Machine-learning estimates, not calculations

ML-estimated r2SCAN+rVV10 predicts that Ru(10-10)/Mg(0001) has a work of separation per unit area of 3.4 J/m2.